Machine-learning estimates for known or invented materials (not first-principles results)

Ni(111) on Si-ended V3Si(111) (A15 structure) was studied in ML-r2SCAN+rVV10 (remark: this method failed a lab check), where its work of separation equals 4.28 J m-2.
Within ML-r2SCAN+rVV10, Zn(0001) on LaAlO3(10−10) (rhombohedral perovskite structure) (remark: this method failed a lab check) is found to have a work of separation of 0.71 J m-2.
Within ML-r2SCAN+rVV10, In(101) on Ti-ended TiB2(0001) (aluminium diboride structure) (remark: this method failed a lab check) is found to have a work of separation of 3.25 J m-2.
Ni(111) on a ZrN(110) substrate was studied in ML-r2SCAN+rVV10 (remark: this method failed a lab check), where its work of separation equals 3.59 J m-2.
Pd(001) on a NbO(110) substrate was studied in ML-r2SCAN+rVV10 (remark: this method failed a lab check), where its work of separation equals 3.66 J m-2.
Within ML-r2SCAN+rVV10, Pt(111) on Ti-ended Ti2AlN(0001) (211 MAX structure) (remark: this method failed a lab check) is found to have a work of separation of 6.29 J m-2.
Ru(0001) on a Si-terminated Mo$_3$Si(110) substrate was studied in ML-r2SCAN+rVV10 (remark: this method failed a lab check), where its work of separation equals 4.50 J m-2.
Sb(0001) on ZrO2(−111) (baddeleyite structure) was studied in ML-r2SCAN+rVV10 (remark: this method failed a lab check), where its work of separation equals 0.38 J m-2.
Bi(0001) on AlN(10−10) (wurtzite structure) was studied in ML-r2SCAN+rVV10 (remark: this method failed a lab check), where its work of separation equals 0.59 J m-2.
Within ML-r2SCAN+rVV10, CoAl(110) on N-ended MoN(11−20) (δ-MoN structure) (remark: this method failed a lab check) is found to have a work of separation of 2.35 J m-2.
Ir(001) on a TiSi-terminated Ti$_5$Si$_3$(10$\bar{1}$1) substrate was studied in ML-r2SCAN+rVV10 (remark: this method failed a lab check), where its work of separation equals 5.51 J m-2.
Ir(001) on a B-terminated ZrB$_2$(0001) substrate was studied in ML-r2SCAN+rVV10 (remark: this method failed a lab check), where its work of separation equals 5.81 J m-2.
Within ML-r2SCAN+rVV10, Cu(001) on a BaWO$_4$(001) substrate (remark: this method failed a lab check) is found to have a work of separation of 0.63 J m-2.
Within ML-r2SCAN+rVV10, Sn(100) on a PtSi(210) substrate (remark: this method failed a lab check) is found to have a work of separation of 1.56 J m-2.
TiN(001) on ZrO2(100) (polar orthorhombic hafnia structure) was studied in ML-r2SCAN+rVV10 (remark: this method failed a lab check), where its work of separation equals 1.64 J m-2.
Within ML-r2SCAN+rVV10, Pd(001) on a diamond-structured C(111) substrate (remark: this method failed a lab check) is found to have a work of separation of 2.24 J m-2.
Within ML-r2SCAN+rVV10, K(110) on a HfSiO$_4$(101) substrate (remark: this method failed a lab check) is found to have a work of separation of 0.88 J m-2.
Sc(0001) on a Sr-terminated SrHfO$_3$(010) substrate was studied in ML-r2SCAN+rVV10 (remark: this method failed a lab check), where its work of separation equals 1.48 J m-2.
Within ML-r2SCAN+rVV10, AgMg(110) on a KTaO$_3$(110) substrate (remark: this method failed a lab check) is found to have a work of separation of 0.99 J m-2.
NiAl(110) on K-ended KMgF3(001) (cubic perovskite structure) was studied in ML-r2SCAN+rVV10 (remark: this method failed a lab check), where its work of separation equals 0.35 J m-2.
Within ML-r2SCAN+rVV10, In(101) on Ti2N(110) (anti-rutile structure) (remark: this method failed a lab check) is found to have a work of separation of 2.59 J m-2.
Within ML-r2SCAN+rVV10, Ti(0001) on a NbSi$_2$(11$\bar{2}$1) substrate (remark: this method failed a lab check) is found to have a work of separation of 4.48 J m-2.
Ag(111) on a Ta$_2$C(0001) substrate was studied in ML-r2SCAN+rVV10 (remark: this method failed a lab check), where its work of separation equals 3.32 J m-2.
Mo(110) on a CaO(001) substrate was studied in ML-r2SCAN+rVV10 (remark: this method failed a lab check), where its work of separation equals 1.07 J m-2.
TiN(001) on a HfGeO$_4$(001) substrate was studied in ML-r2SCAN+rVV10 (remark: this method failed a lab check), where its work of separation equals 1.15 J m-2.
Within ML-r2SCAN+rVV10, Os(0001) on a CaTiO$_3$(100) substrate (remark: this method failed a lab check) is found to have a work of separation of 1.32 J m-2.
Within ML-r2SCAN+rVV10, Na(110) on a MoB$_2$(10$\bar{1}$4) substrate (remark: this method failed a lab check) is found to have a work of separation of 1.60 J m-2.
Within ML-r2SCAN+rVV10, Ni(111) on a PbWO$_4$(101) substrate (remark: this method failed a lab check) is found to have a work of separation of 0.81 J m-2.
Within ML-r2SCAN+rVV10, CuAu(101) on a PdCoO$_2$(01$\bar{1}$2) substrate (remark: this method failed a lab check) is found to have a work of separation of 1.74 J m-2.
NiAl(110) on a Mo$_2$N(101) substrate was studied in ML-r2SCAN+rVV10 (remark: this method failed a lab check), where its work of separation equals 3.08 J m-2.
Nb(110) on a NbC(001) substrate was studied in ML-r2SCAN+rVV10 (remark: this method failed a lab check), where its work of separation equals 3.73 J m-2.
Within ML-r2SCAN+rVV10, Au(111) on a Mg-terminated KMgF$_3$(001) substrate (remark: this method failed a lab check) is found to have a work of separation of 0.48 J m-2.